Neural-network predictions for real and hypothetical materials (not first-principles results):

crystal, symmetry, case, functional, remark, result
Bi3O2Se3, I4/mmm, Se_i defect, ML-HSE06, further charges may be stable, (+/0) donor level above the valence band 0.4 eV
Pd3Sb, Pnma, (011) slab, ML-r²SCAN, -, electron work function 4.6 eV